R-3c TeO3(10-11) on I4/mmm Rb2HgO2(101), fit 3; ML-r²SCAN+rVV10 with HSE06 band edges; valence band offset of TeO3 with respect to Rb2HgO2: -1.96 eV
tetragonal Ga2AsP(100) [zincblende (110)] covered by tetragonal Bi2O2Se(103); ML-r²SCAN+rVV10 with HSE06 band edges; valence band offset of Bi2O2Se with respect to Ga2AsP: -0.77 eV
cubic ScF3(110) covered by cubic Ca2Ta2O7(100); ML-r²SCAN+rVV10 with HSE06 band edges; valence band offset of Ca2Ta2O7 with respect to ScF3: 4.56 eV
cubic MgO(100) covered by monoclinic BaBiO3(001); ML-r²SCAN+rVV10 with HSE06 band edges; valence band offset of BaBiO3 with respect to MgO: 1.68 eV
Pa-3 PtAs2(100) on P21/m HfS3(001); ML-r²SCAN+rVV10 with HSE06 band edges; valence band offset of PtAs2 with respect to HfS3: 1.09 eV
orthorhombic YScO3(001) covered by hexagonal WSe2(0001), coincidence cell 4; ML-r²SCAN+rVV10 with HSE06 band edges; valence band offset of WSe2 with respect to YScO3: 1.25 eV
rhombohedral KPrO2(10-14) covered by tetragonal Ga2Te5(101); ML-r²SCAN+rVV10 with HSE06 band edges (remark: 4f levels left out); valence band offset of Ga2Te5 with respect to KPrO2: 1.20 eV
R-3m Ba3Nb2O8(01-12) on Pm-3m BaSnO3(100); ML-r²SCAN+rVV10 with HSE06 band edges; valence band offset of Ba3Nb2O8 with respect to BaSnO3: -0.38 eV
orthorhombic YF3(010) covered by cubic CdSe(110); ML-r²SCAN+rVV10 with HSE06 band edges; valence band offset of CdSe with respect to YF3: 4.77 eV
rhombohedral Al2O3(0001) covered by monoclinic InNbO4(010); ML-r²SCAN+rVV10 with HSE06 band edges; valence band offset of InNbO4 with respect to Al2O3: -0.51 eV
cubic SrTiO3(110) covered by cubic Rb2Se(110); ML-r²SCAN+rVV10 with HSE06 band edges; valence band offset of Rb2Se with respect to SrTiO3: 1.53 eV
tetragonal ZnP2(001) covered by cubic SiC2N4(100); ML-r²SCAN+rVV10 with HSE06 band edges; valence band offset of SiC2N4 with respect to ZnP2: -1.52 eV
Sr3GeO5(100) (P4/ncc) covered by cubic YN(100); ML-r²SCAN+rVV10 with HSE06 band edges; valence band offset of YN with respect to Sr3GeO5: 1.81 eV
I-42d CuGaTe2(103) on Pmc21 ScAlN2(100) [wurtzite (11-20)]; ML-r²SCAN+rVV10 with HSE06 band edges; valence band offset of CuGaTe2 with respect to ScAlN2: 1.50 eV
I4/mmm Bi2O2Se(112) on P21/m ZrSe3(101); ML-r²SCAN+rVV10 with HSE06 band edges; valence band offset of Bi2O2Se with respect to ZrSe3: -0.38 eV
Pca21 PtGeSe(010) on P4mm BaTiO3(100); ML-r²SCAN+rVV10 with HSE06 band edges; valence band offset of PtGeSe with respect to BaTiO3: 0.87 eV
trigonal La2O2Se(01-11) covered by cubic ZnS(110); ML-r²SCAN+rVV10 with HSE06 band edges; valence band offset of ZnS with respect to La2O2Se: -0.46 eV
orthorhombic Sr2SnS4(010) covered by monoclinic YTaO4(001), coincidence cell 2; ML-r²SCAN+rVV10 with HSE06 band edges; valence band offset of YTaO4 with respect to Sr2SnS4: -2.43 eV
orthorhombic Pb2OClF(010) covered by cubic NaF(100); ML-r²SCAN+rVV10 with HSE06 band edges; valence band offset of NaF with respect to Pb2OClF: -1.63 eV
cubic BaSnO3(110) covered by tetragonal AlGaAs2(112) [zincblende (110)]; ML-r²SCAN+rVV10 with HSE06 band edges; valence band offset of AlGaAs2 with respect to BaSnO3: 3.04 eV
P42/nmc ZrO2(100) on R-3 CaMgC2O6(10-14); ML-r²SCAN+rVV10 with HSE06 band edges; valence band offset of ZrO2 with respect to CaMgC2O6: 0.60 eV
Fm-3m Xe(111) on Fd-3m Ge(111), fit 2; ML-r²SCAN+rVV10 with HSE06 band edges; valence band offset of Xe with respect to Ge: -3.56 eV
R-3m RbLuO2(0001) on Fm-3m CaF2(111); ML-r²SCAN+rVV10 with HSE06 band edges; valence band offset of RbLuO2 with respect to CaF2: 6.98 eV
I41/amd TaBO4(100) on I4/mmm Rb2HgO2(110); ML-r²SCAN+rVV10 with HSE06 band edges; valence band offset of TaBO4 with respect to Rb2HgO2: -0.90 eV